Please note that all values here are machine-learned estimates of the indicated method's results, not actual calculations or measurements. Some random noise has been added.

ML-estimated HSE06 puts the pair binding energy for a single Sc atom replacing Si and the B_Si substitutional defect side by side in Si (Fd-3m) (remark: all defects neutral) at 0.86 eV.
Estimated segregation energy per dopant atom for Mg at a site normally held by Si located at the Si(001)/Os boundary (remark: an idealized interface) (ML-estimated r2SCAN): about -3.3 eV.
Going by ML-estimated HSE06, the binding energy (neutral pair relative to its separate neutral parts, positive if bound) for a complex of the Sb-on-O substitution and a single Cr interstitial at nearest-neighbour separation in Ga2O3 should be 2.01 eV.
This section concerns the nearest-neighbour pair of substitutional Ga and one S atom in an interstitial position in Si, whose neutral-pair binding energy in ML-estimated HSE06 is 0.6 eV.
With exchange and correlation described by ML-estimated HSE06, the complex binding energy (sum of the two neutral formation energies minus that of the neutral pair) for the nearest-neighbour configuration of a single Ru atom replacing La and Se occupying one O site in rhombohedral LaAlO3 is 2.0 eV.
The value we adopt for the ML-estimated HSE06 interstitial trapping energy of interstitial Hf held at a single Si2V defect in germanium (remark: all defects neutral) is 3.86 eV.
ML-estimated r2SCAN | an interstitial W atom at an interface site in the YRh (relaxed from COD 2310893)/Si(111) stack (remark: an idealized interface) | dopant segregation energy | -1.3 eV
The pair binding energy for the nearest-neighbour pair of the Al interstitial and the O_P substitutional defect in InP (remark: all defects neutral), according to ML-estimated HSE06, is 1.9 eV.
Density functional theory with ML-estimated r2SCAN+rVV10 puts the relaxed separation work for TiN(001) on TiSi2(111) (C49 structure) with 4.4e14 O atoms per square centimetre where the two meet (remark: this method has passed no lab check, and failed one on pairs that react) at 1.3 J/m².
Q: What is the ML-estimated HSE06 interstitial trapping energy (energy before capture minus energy after, neutral charge states throughout) for the Bi3V cluster in silicon after capturing interstitial Nb? A: 0.9 eV.
Estimated neutral-pair binding energy (positive when the pair is more stable than its separate neutral parts) for interstitial Fe immediately neighbouring Sb on the O sublattice in SnO (ML-estimated HSE06): 0.41 eV.
